Properties predicted by machine learning (not simulated directly).

crystal, space group, method, result
Ta₁₃W₆Pb, "P4/mmm, tetragonal", ML-r2SCAN meta-GGA, plasma energy 4.3 eV
Ba₂ScSiO₆, "Fm3̄m, cubic", ML-r2SCAN meta-GGA, plasma energy 1.7 eV
In₄Fe₈Au₁₅, "I4/m, tetragonal", ML-r2SCAN meta-GGA, plasma energy 4.2 eV
Mg₄NiPb, "P4/nbm, tetragonal", ML-r2SCAN meta-GGA, plasma energy 4.8 eV
Ti₅Al₄, "P6₃/mcm, hexagonal", ML-r2SCAN meta-GGA, plasma energy 2.2 eV
Ca₁₈Mg₃Ti₂Al₂, "Immm, orthorhombic", ML-r2SCAN meta-GGA, plasma energy 1.5 eV
CoHg, "P6/mmm, hexagonal", ML-r2SCAN meta-GGA, plasma energy 4.8 eV
LaMgPtSi2, I-4m2, ML-r2SCAN meta-GGA, plasma energy 3.9 eV
Ca₄Si₃Ge₉Rh₄, "P3̄m1, trigonal", ML-r2SCAN meta-GGA, plasma energy 3.4 eV
Fe₁₇Sn₇Pt₄, "P3m1, trigonal", ML-r2SCAN meta-GGA, plasma energy 3.7 eV
Y₅Co₂Pt, "I4/mcm, tetragonal", ML-r2SCAN meta-GGA, plasma energy 1.8 eV
RaMg₃F₉, "P6/mmm, hexagonal", ML-r2SCAN meta-GGA, plasma energy 1.0 eV
Sm₁₂Ru₃W, "C2/m, monoclinic", ML-r2SCAN meta-GGA, unscreened plasma frequency ω_p from the r²SCAN functional 1.8 eV
Ca₄AuC₃, "P6₃/mmc, hexagonal", ML-r2SCAN meta-GGA, plasma energy 2.4 eV
YZrSc3Cu7Hg6, C2/m, ML-r2SCAN meta-GGA, plasma energy 3.4 eV
Mg13TaIn9Fe4Pd8, R3m, ML-r2SCAN meta-GGA, plasma energy 2.7 eV
HfPt₂Au, "Pmmn, orthorhombic", ML-r2SCAN meta-GGA, plasma energy 4.8 eV
In₂Mg₃, "C2/m, monoclinic", "ML-r2SCAN+rVV10, from the Fermi surface", ⟨ω_p⟩ 7.3 eV
Mn₅NiAsPt₉, "P4/mmm, tetragonal", ML-r2SCAN meta-GGA, plasma energy 3.6 eV
Ba2NiCu3Sn4, P-4m2, ML-r2SCAN meta-GGA, plasma energy 4.5 eV
Y₆GeSe₄, "Cmcm, orthorhombic", ML-r2SCAN+rVV10, plasma energy 2.3 eV
Ho₂LaAg₂Al₇, "R3̄m, rhombohedral", ML-r2SCAN meta-GGA, plasma energy 3.6 eV
ZnGaCo2Mo, P1, ML-r2SCAN meta-GGA, plasma energy 2.5 eV
Zn₃In₃Ga₄Ge₆Au₂, "P6̄m2, hexagonal", ML-r2SCAN meta-GGA, plasma energy 4.3 eV
AlTa₂N₃, "P6₃/mmc, hexagonal", ML-r2SCAN meta-GGA, plasma energy 1.7 eV
Zn8Fe4Ni3Pd4, Imm2, ML-r2SCAN meta-GGA, plasma energy 4.5 eV
YNiSiC, "P4/nmm, tetragonal", ML-r2SCAN meta-GGA, plasma energy 4.0 eV
Nd₂Co₃Ga, "R3̄m, rhombohedral", ML-r2SCAN meta-GGA, plasma energy 2.9 eV
Ba3Y5HfIr3, R-3m, "ML-r2SCAN, from the Fermi surface", ⟨ω_p⟩ 2.2 eV
CoRhAs₂, "P2₁/m, monoclinic", ML-r2SCAN meta-GGA, plasma energy 3.4 eV
Tl₄PbBi₃, "Pmm2, orthorhombic", ML-r2SCAN meta-GGA, plasma energy 4.5 eV
CaLaInZn, "F4̄3m, cubic", ML-r2SCAN meta-GGA, plasma energy 3.5 eV